Sc₆InGaSe₄S₄ (P3̄m1) was studied in ML-hybrid DFT (HSE06), where its predicted bandgap equals 0.17 eV.
Within ML-hybrid DFT (HSE06), ZnTiTe₃ (P2₁/m) is found to have a predicted bandgap of 0.00 eV.